Calculated results with some random noise added

At the approximate HSE06 level, substitutional yttrium on the hafnium site paired with substitutional tungsten on the hafnium site (Y_Hf–W_Hf) in monoclinic hafnium oxide shows an E_bind ((W_Hf-Y_Hf) (q = -1) formed from W_Hf (q = 0) + Y_Hf (q = -1), positive = bound) of 0.34 eV.